Machine-learning estimates, not calculations

| compound | theory | remark | result |
|---|---|---|---|
| CuPd(110) on Ti-ended Ti3SiC2(0001) (312 MAX structure) | estimated r²SCAN+rVV10 | this method has passed no lab check, and failed one on pairs that react | interfacial cleavage energy 4.73 J/m² |
| Pnnm CuSe2(001) on R-3 Y6WO12(01-12) | estimated r²SCAN+rVV10 | this method failed a lab check: work of separation | work of separation (WoS) 0.79 J/m² |
| tetragonal Zr2Ni(110)/trigonal CaO2H2(0001) interface | estimated r²SCAN+rVV10 | this method failed a lab check: work of separation | work of separation (WoS) 1.15 J/m² |
| cubic lanthanum aluminate (110)/tetragonal zirconia(100) interface | estimated r²SCAN+rVV10 | - | work of separation (WoS) 2.03 J/m² |
| Pm-3m SrHg(110) on Pm-3m ThRh3(111) | estimated r²SCAN+rVV10 | - | work of separation (WoS) 2.2 J/m² |
| I4/mcm Mo5Si3(110) on Pnma NdScO3(001) | estimated r²SCAN+rVV10 | this method failed a lab check: work of separation | work of separation (WoS) 1.88 J/m² |
| cubic strontium oxide (100)/tetragonal zinc thiogallate (100) interface | estimated r²SCAN+rVV10 | - | work of separation (WoS) 0.37 J/m² |
| hexagonal NdGa2(0001)/cubic titanium carbide (100) interface | estimated r²SCAN+rVV10 | - | work of separation (WoS) 2.28 J/m² |
| cubic V3Sn(111)/cubic dysprosium dihydride (111) interface | estimated r²SCAN+rVV10 | - | work of separation (WoS) 2.45 J/m² |
| hexagonal ThNi2(10-11)/orthorhombic scandium monosilicide (111) interface | estimated r²SCAN+rVV10 | - | work of separation (WoS) 2.69 J/m² |
| Pm-3m TmIn3(100) on R-3m CuRhO2(10-14) | estimated r²SCAN+rVV10 | this method failed a lab check: work of separation | work of separation (WoS) 3.28 J/m² |
| cubic trivanadium silicide (110)/cubic TaIr3(100) interface | estimated r²SCAN+rVV10 | - | work of separation (WoS) 5.84 J/m² |
| R-3m RbNdS2(0001) on F-43m BeSe(110) | estimated r²SCAN+rVV10 | - | work of separation (WoS) 0.21 J/m² |
| P63/mmc Cd(10-10) on P63/mmc NbSe2(0001) | estimated r²SCAN+rVV10 | - | work of separation (WoS) 0.85 J/m² |
| cubic tetrairon nitride (100)/cubic zinc telluride (100) interface | estimated r²SCAN+rVV10 | this method failed a lab check: work of separation | work of separation (WoS) 2.03 J/m² |
| tetragonal BaNb4O6(100)/tetragonal indium(110) interface | estimated r²SCAN+rVV10 | - | work of separation (WoS) 1.56 J/m² |
| P63/mmc Ti2GaN(0001) on Fm-3m TiC(100) | estimated r²SCAN+rVV10 | - | work of separation (WoS) 4.29 J/m² |
| orthorhombic ruthenium diantimonide (110)/cubic potassium magnesium fluoride (110) interface | estimated r²SCAN+rVV10 | - | work of separation (WoS) 0.36 J/m² |
| cubic LuMg(110)/tetragonal ditungsten boride (211) interface | estimated r²SCAN+rVV10 | - | work of separation (WoS) 3.71 J/m² |
| cubic yttrium dodecaboride (110)/hexagonal yttrium diboride (10-11) interface | estimated r²SCAN+rVV10 | - | work of separation (WoS) 3.65 J/m² |
| cubic vanadium dihydride (111)/orthorhombic niobium monoboride (001) interface | estimated r²SCAN+rVV10 | - | work of separation (WoS) 3.06 J/m² |
| orthorhombic FeAl3Si2(001)/cubic silver(110) interface | estimated r²SCAN+rVV10 | - | work of separation (WoS) 2.48 J/m² |
| hexagonal scandium monotelluride (10-13)/rhombohedral bismuth selenide (0001) interface | estimated r²SCAN+rVV10 | this method failed a lab check: work of separation | work of separation (WoS) 1.42 J/m² |
| cubic lanthanum dihydride (110)/cubic niobium(111) interface | estimated r²SCAN+rVV10 | - | work of separation (WoS) 2.14 J/m² |